compound; space group; functional; bulk modulus [GPa]
TlCuZn₁₀S₁₂ (thallium copper zinc sulfide); Cm, no. 8; ML-DFT-r2SCAN; 75
LiCeSb₄O₈; P4̄b2, no. 117; ML-DFT-r2SCAN; 43.5